Estimates, from a fitted model

For each compound: ML-estimated band-gap energy [electron volts]; ML-estimated melting point [K]; ML-estimated enthalpy of formation [eV/atom]
Sn2SbS1.58Se0.42I3: 1.55 677 -0.40
AuSbP2S5.2Se0.8: 1.78 771 -0.24
Al0.9Cd0.1Sb0.8Te0.2: 1.61 1204 -0.30
In3As0.77P2.23: 1.14 1255 -0.35
Sn4TeO3: 0.70 1059 -1.11
HoZrV7S12: 0.13 1806 -1.35
trigonal GeSiTe3 (P-31m): 0.71 782 -0.14
Cs3AsW3Se13: 1.45 880 -0.62
monoclinic HgS4I3N3 (P21/c): 1.98 470 0.24
HoC66: 2.91 2277 0.02
Tb3Sm6B3Sb8O30: 3.24 1489 -2.75
MgAg2SnS4: 2.17 1198 -0.65
trigonal Mg2Al1.6In0.4Te2Se3 (P-3m1): 2.64 1317 -1.08
Ag2S4SnSr: 1.59 1168 -0.86
Ba4Si3S9Cl2: 3.81 1346 -1.83
Cs3Sb1.9Bi0.1Cl9: 2.89 886 -1.59
Hg3Te12In2Cd6: 0.87 1051 -0.38
EuBaGeS4: 2.37 1441 -1.71
Pt0.776Zn0.194S2: 1.17 1250 -0.46
orthorhombic CoErSCl2 (Cmcm): 2.07 1196 -1.76
Li3InP2: 1.84 1278 -0.71
N6As: 4.27 315 0.75
VAl2O4: 2.71 2202 -3.14
CsRbSnCl6: 4.54 783 -1.76